Estimated by a model fitted to DFT

With ML-estimated r2SCAN+rVV10, we obtain for a Fe(100)/InS(100) junction (remark: this method failed a lab check: work of separation) a work of interfacial separation of 2.14 J/m².

With ML-estimated r2SCAN+rVV10, we obtain for a Tm(0001)/Al(111) junction a work of interfacial separation of 2.72 J/m².